Machine-learning estimates for known or invented materials (not simulated directly).

Calculations on a Cu3Au (111) (Pm-3m)/Re (10-10) (P6_3/mmc) stack with ML-r2SCAN+rVV10 (remark: this method failed a lab check) yield an ideal work of separation (W_sep) of 3.90 J/m². With ML-r2SCAN+rVV10, we obtain for a NaN3 (01-12) (R-3m)/GaN (11-20) (P6_3mc) stack (remark: this method failed a lab check) an ideal work of separation (W_sep) of 0.61 J/m². Calculations on Pm-3m TbZn(110) on P63/mcm Ti5Si3(10-10) with ML-r2SCAN+rVV10 (remark: this method failed a lab check) yield an ideal work of separation (W_sep) of 3.11 J/m². Calculations on a GeSe (100) (Pnma)/Au (110) (Fm-3m) stack with ML-r2SCAN+rVV10 (remark: this method failed a lab check) yield an ideal work of separation (W_sep) of 1.16 J/m². Calculations on a LiGa (111) (Fd-3m)/AgYTe2 (001) (P-42_1m) stack with ML-r2SCAN+rVV10 (remark: this method failed a lab check) yield an ideal work of separation (W_sep) of 0.74 J/m². Calculations on Ima2 Sr2In2O5(100) on F-43m GaAs(100), fit 2 with ML-r2SCAN+rVV10 (remark: this method failed a lab check) yield an ideal work of separation (W_sep) of 2.69 J/m². Calculations on a WN (10-10) (P-6m2)/CoSi2 (111) (Fm-3m) stack with ML-r2SCAN+rVV10 (remark: this method failed a lab check) yield an ideal work of separation (W_sep) of 1.71 J/m². Calculations on a ZnTe (111)A (F-43m)/BaS3 (001) (P-42_1m) stack with ML-r2SCAN+rVV10 (remark: this method failed a lab check) yield an ideal work of separation (W_sep) of 0.66 J/m². Calculations on I4/mmm MoSi2(001) on P-3m1 AgScSe2(10-10) with ML-r2SCAN+rVV10 (remark: this method failed a lab check) yield an ideal work of separation (W_sep) of 1.32 J/m². With ML-r2SCAN+rVV10, we obtain for a Nb3Te4 (11-20) (P6_3/m)/CaI2 (0001) (P-3m1) stack (remark: this method failed a lab check) an ideal work of separation (W_sep) of 0.15 J/m². With ML-r2SCAN+rVV10, we obtain for a PbSe (100) (Fm-3m)/Al (111) (Fm-3m) stack (remark: this method failed a lab check) an ideal work of separation (W_sep) of 0.75 J/m². With ML-r2SCAN+rVV10, we obtain for a ThP (100) (Fm-3m)/Yb (111) (Fm-3m) stack (remark: this method failed a lab check) an ideal work of separation (W_sep) of 1.56 J/m². Calculations on a Pt2Si (101) (I4/mmm)/Dy2O3 (110) (Ia-3) stack with ML-r2SCAN+rVV10 (remark: this method failed a lab check) yield an ideal work of separation (W_sep) of 1.28 J/m². Calculations on an Al (111) (Fm-3m)/Pt3Ge2 (100) (Pnma) stack with ML-r2SCAN+rVV10 (remark: this method failed a lab check) yield an ideal work of separation (W_sep) of 3.35 J/m². With ML-r2SCAN+rVV10, we obtain for a KF (100) (Fm-3m)/BaAl2O4 (0001) (P6_322) stack (remark: this method failed a lab check) an ideal work of separation (W_sep) of 1.19 J/m². With ML-r2SCAN+rVV10, we obtain for a SnSe (100) (Pnma)/CrN (100) (Fm-3m) stack (remark: this method failed a lab check) an ideal work of separation (W_sep) of 0.76 J/m². Calculations on a RbLuS2 (10-14) (R-3m)/SrAl4O7 (001) (C2/c) stack with ML-r2SCAN+rVV10 (remark: this method failed a lab check) yield an ideal work of separation (W_sep) of 1.08 J/m². Calculations on a Sc2S3 (001) (Fddd)/CsH (100) (Fm-3m) stack, fit 3 with ML-r2SCAN+rVV10 (remark: this method failed a lab check) yield an ideal work of separation (W_sep) of 0.70 J/m². With ML-r2SCAN+rVV10, we obtain for I-42d ZnSiAs2(110) on Pnnm Pd2B(010) (remark: this method failed a lab check) an ideal work of separation (W_sep) of 1.66 J/m². With ML-r2SCAN+rVV10, we obtain for I-42m Cu2WS4(001) on I-4 ZnIn2Te4(100), fit 2 (remark: this method failed a lab check) an ideal work of separation (W_sep) of 0.12 J/m². With ML-r2SCAN+rVV10, we obtain for Cmcm Gd3NbO7(100) on Cmcm VB(010), fit 2 (remark: this method failed a lab check) an ideal work of separation (W_sep) of 2.21 J/m². Calculations on Fm-3m LaMg3(111) on Fm-3m Co2FeAl(100), fit 4 with ML-r2SCAN+rVV10 (remark: this method failed a lab check) yield an ideal work of separation (W_sep) of 3.23 J/m². Calculations on an ErSb (100) (Fm-3m)/CuInS2 (101) (I-42d) stack with ML-r2SCAN+rVV10 (remark: this method failed a lab check) yield an ideal work of separation (W_sep) of 0.76 J/m². Calculations on a KF (100) (Fm-3m)/Bi2Se3O10 (100) (C2/c) stack with ML-r2SCAN+rVV10 (remark: this method failed a lab check) yield an ideal work of separation (W_sep) of 0.29 J/m². With ML-r2SCAN+rVV10, we obtain for a MoO3 (100) (Pnma)/LaCuOSe (102) (P4/nmm) stack (remark: this method failed a lab check) an ideal work of separation (W_sep) of 0.72 J/m². Calculations on a TiGa3 (001) (I4/mmm)/SrPd5 (0001) (P6/mmm) stack with ML-r2SCAN+rVV10 (remark: this method failed a lab check) yield an ideal work of separation (W_sep) of 4.26 J/m². Calculations on a CoGa (110) (Pm-3m)/Co (100) (Fm-3m) stack with ML-r2SCAN+rVV10 (remark: this method failed a lab check) yield an ideal work of separation (W_sep) of 3.97 J/m². With ML-r2SCAN+rVV10, we obtain for a Sr3Ti2O7 (001) (I4/mmm)/NaCl (100) (Fm-3m) stack (remark: this method failed a lab check) an ideal work of separation (W_sep) of 0.58 J/m². With ML-r2SCAN+rVV10, we obtain for a Ti2AlN (0001) (P6_3/mmc)/CsPbBr3 (010) (Pnma) stack (remark: this method failed a lab check) an ideal work of separation (W_sep) of 2.10 J/m². With ML-r2SCAN+rVV10, we obtain for a SrMoO4 (001) (I4_1/a)/AlPO4 (10-10) (P3_121) stack, fit 3 (remark: this method failed a lab check) an ideal work of separation (W_sep) of 0.94 J/m². With ML-r2SCAN+rVV10, we obtain for a Nb2C (100) (Pnma)/PmPo (100) (Fm-3m) stack (remark: this method failed a lab check) an ideal work of separation (W_sep) of 2.03 J/m². Calculations on a Ti5Si3 (10-10) (P6_3/mcm)/BaAgSb (0001) (P6_3/mmc) stack with ML-r2SCAN+rVV10 (remark: this method failed a lab check) yield an ideal work of separation (W_sep) of 1.17 J/m².